Estimates from a network trained on simulations for materials that may not exist

We ran ML-hybrid DFT (HSE06) on C$_{2}$H$_{6}$N$_{8}$O$_{3}$Pb (P2$_{1}$/c) and found that its estimated band gap is 4.64 eV.
We ran ML-DFT (r2SCAN) on Ge$_{4}$Ir$_{3}$Re$_{6}$Sn$_{2}$ (P$\bar{4}$2m) and found that its bulk modulus is 212 GPa.
We ran ML-DFT (r2SCAN) on Ga$_{2}$La$_{6}$Pt (P$\bar{6}$2m) and found that its energy of formation is -0.59 eV per atom.
When LaAlO$_{3}$/NaSbO$_{3}$ (substrate: LaAlO$_{3}$(001)) is calculated with an ML model of a dielectric-dependent hybrid+SOC (remark: this method failed a lab check), the electron barrier from the first layer into the second is -2.50 eV.
When Au$_{5}$Sb$_{2}$Sn$_{2}$(001) surface (C2/m) is calculated with ML-r2SCAN+rVV10, the work function is 4.58 eV.
We ran ML-DFT (r2SCAN) on MgCN2 (P3m1) and found that its energy of formation is -0.64 eV per atom.
When O-ended PtCoO$_{2}$ (0001) (delafossite structure) covered by Rh (111) is calculated with ML-r2SCAN+rVV10 (remark: this method failed a lab check), the work of separation is 3.21 J/m².
When Pt3Ag2B (Cmcm) is calculated with ML-DFT (r2SCAN), the bulk modulus is 176 GPa.
We ran an ML model of the study of adsorption in HSE06 (starting from r2SCAN's structures) on Co$_{2}$Ge$_{2}$Zn(11$\bar{2}$2) surface (P$\bar{3}$m1) and found that its adsorption energy of S by HSE06 is -1.17 eV.
We ran an ML model of a learned potential on amorphous Si$_{26.4}$Y$_{12.4}$O$_{41}$N$_{20.2}$ and found that its density is 3.56 g/cm³.
When InGaN (In fraction 0.1875)/AlGaN (Al fraction 0.125) (substrate: GaN(10$\bar{1}$0)) is calculated with ML-HSE06+SOC (remark: this method failed a lab check), the hole barrier from the first layer into the second is 0.26 eV.
We ran ML-DFT (r2SCAN) on Sr6Zn5Mg (Cmmm) and found that its plasma frequency is 4.24 eV.
When Hf2SnAl (Fm-3m) is calculated with ML-DFT (r2SCAN), the plasma frequency is 5.52 eV.
When a film of orthorhombic ScAlO$_{3}$ (001) on half-Heusler ZrCoBi (110) is calculated with ML-r2SCAN+rVV10 with HSE06 band edges, the valence offset (film less substrate) is -3.48 eV.
We ran ML-hybrid DFT (HSE06) on S$_{3}$Sb$_{4}$Se$_{3}$(010) surface (Pmc2$_{1}$) (from the bulk band edges) and found that its ionization potential is 6.17 eV.
We ran ML-DFT (r2SCAN) on the a-SiO$_{2}$/a-HfO$_{2}$ interface with Rb–Sm oxide interlayer (cation ratio 75:25) (remark: a learned potential made the glass; this method failed a lab check; the HfO2 is largely crystalline) and found that its threshold shift is -1.745 V.